Machine-learning estimates, not calculations

At the ML-predicted HSE06 level, a complex of Mg at a Ga site and Te replacing an O atom in β-Ga2O3 (remark: shallow levels aren't counted) shows a thermodynamic charge transition level (+3/+1) from the valence band of 1.37 eV.

According to surrogate HSE06, an interstitial Ni atom as a nearest neighbour of B on the Be sublattice in wurtzite BeO (remark: shallow levels aren't counted) has a location of ε(-3/-4) above the valence band edge of 8.99 eV.

According to ML-predicted HSE06, Ti in place of one Si atom beside substitutional F on the O sublattice in sinoite (Si2N2O) has an association energy for F_O(-1) + Ti_Si(0) → F_O–Ti_Si(-1) of 1.11 eV.

According to ML-estimated HSE06, the As_In-Ta_In complex in bixbyite In2O3 has a reaction energy gain for As_In(0) + Ta_In(+2) → As_In–Ta_In(+2) of 0.44 eV.

According to ML-estimated HSE06, the Sb_Si substitutional defect with the F_i defect as its nearest neighbour in zinc-blende SiGe [F-43m] (an ordered alloy) has a reaction energy gain for Sb_Si(+1) + F_i(-1) → Sb_Si–F_i(0) of 0.41 eV.

According to ML-HSE06, Cl on the O site beside an Al_Sn substitution in rutile SnO2 [P42/mnm] has a binding energy (positive if they attract) (Al_Sn(+1) + Cl_O(+2) → Al_Sn–Cl_O(+3)) of 1 eV.

According to ML-HSE06, substitutional As on the O sublattice paired with an In atom occupying a Ge site in rutile GeO2 has a binding energy (positive if they attract) (As_O(+5) + In_Ge(-1) → As_O–In_Ge(+4)) of 2.5 eV.

According to estimated HSE06, the P_O-Sn_Ti pair in tetragonal SrTiO3 [I4/mcm] (remark: shallow levels aren't counted) has a ε(+7/+5) − E_V of 0.99 eV.

According to surrogate r2SCAN, the Be_Hf-V_Hf pair [-6] in HfO2 [P21/c] (monoclinic) has a migration enthalpy of 1.88 eV.

At the ML-estimated HSE06 level, C on Al's site next to F on O's site in theta-Al2O3 [C2/m] (remark: shallow levels aren't counted) shows a transition level above valence band (+1/0) of 4 eV.

According to ML-estimated r2SCAN, vacancy-mediated Ni_Ti (V_Ti partner) in charge state +2 in anatase TiO2 has a migration barrier of 2.39 eV.

At the ML-HSE06 level, a nearest-neighbor pair of a missing indium atom and barium on the indium site in crystalline InGaZnO4, with Ga and Zn ordered in rows shows an energy released by the reaction Ba_In(-1) + v_In(0) → Ba_In–v_In(-1) of 1.13 eV.

According to ML-predicted HSE06, substitutional Ag on the Zn sublattice paired with a K_i interstitial in wurtzite ZnO (remark: shallow levels aren't counted) has a transition level above valence band (+1/0) of 0.66 eV.

According to ML-HSE06, substitutional F on the N sublattice next to substitutional Na on the Ga sublattice in wurtzite GaN has a binding energy (attraction positive) for F_N(+2) + Na_Ga(-1) → F_N–Na_Ga(+1) of 2.21 eV.

According to surrogate HSE06, Ta on interstitial sites carrying total charge +1 in zinc-blende GaAs has a migration barrier of 1.62 eV.

According to ML-predicted HSE06, a complex of magnesium at a zirconium site and phosphorus in place of one zirconium atom in baddeleyite (ZrO2) has a complex binding energy for total charge -3 of 0.12 eV.

At the ML-predicted HSE06 level, As on N's site next to Se on N's site in 2H-AlN (remark: shallow levels aren't counted) shows a +2/+1 level relative to the VBM of 1.07 eV.

At the surrogate r2SCAN level, Br migration by the interstitial mechanism in Y3Al5O12 [Ia-3d] (garnet, charge +1) shows a migration barrier of 1.13 eV.

According to ML-estimated HSE06, Al on the Ge site next to a Cr_i interstitial in germanium has a binding energy evaluated at mid-gap of 0.62 eV.

At the ML-estimated HSE06 level, a single Zr atom replacing Sn and C substituting for Sn side by side in romarchite (SnO) shows a binding energy (positive if they attract) (between neutral defects) of 0.25 eV.

According to surrogate HSE06, Se in place of one O atom beside substitutional P on the Si sublattice in hafnon, HfSiO4 has a binding energy (positive if they attract) (between neutral defects) of 1.09 eV.

According to surrogate r2SCAN, vacancy-mediated Si_Zn (V_Zn partner) in the 0 charge state in zinc-blende ZnTe has a long-range migration barrier of 1.84 eV.

At the ML-HSE06 level, the nearest-neighbour pair of P at a site normally held by Mo and the Be-on-Mo substitution in 2H-MoS2 [P63/mmc] shows a E_B (neutral) of 0.68 eV.

According to estimated HSE06, a complex of substitutional Cl on the Te sublattice and P substituting for Cd in cubic CdTe has a pair binding energy for a Fermi level at the valence band's top of 0.22 eV.